LiBe2GaSe4 (lithium beryllium gallium selenide) (I-4, #82)
functional: ML-r2SCAN+rVV10
electron effective mass: 0.42 m_e

intermetallic Ti5ZnBi3 (P63/mcm, #193)
functional: ML-r2SCAN meta-GGA
estimated band gap: 0.00 eV

FeAsO2F2 (C2/c, #15)
functional: ML-r2SCAN+U and PBEsol+U
static dielectric constant: 13.0

Sb (R-3m), dilute Co solute
functional: ML-r2SCAN+rVV10
heat of solution from its element: 1.56 eV

monolayer SnS2 on Bi(0001)
functional: ML-r2SCAN+rVV10
unrelaxed work of separation: 0.32 J/m²

In2AuAlF6 (indium gold aluminum fluoride) (C2/m, #12), at 300 K
functional: ML-r2SCAN meta-GGA
isotopically pure lattice thermal conductivity: 1.49 W/(m K)

intermetallic Ca5In2Au3 (P6/mmm, #191), v_{In}^0 defect, In-rich
functional: ML-r2SCAN meta-GGA
formation energy: 1.31 eV

KGdS2 (potassium gadolinium sulfide) (R-3, #148)
functional: ML-HSE06 hybrid DFT
formation energy: -2.04 eV/atom

Na2AsP3O9·4H2O (P-1, #2), (001) facet
functional: ML-r2SCAN+rVV10
ionization potential: 7.46 eV

monolayer ZrNCl on ZrC(100)
functional: ML-r2SCAN+rVV10
unrelaxed work of separation: 0.52 J/m²

CaB2 (P6/mmm)
functional: ML-r2SCAN meta-GGA
mean linear thermal expansion at 300 K: 8.9 ppm/K

junction between InGaAs (87.5% In) and AlGaAs (75% Al), strained to In0.375Al0.625As (001)
functional: ML-HSE06 + SOC
remark: this method failed a lab check
electron barrier from the first layer into the second: 0.87 eV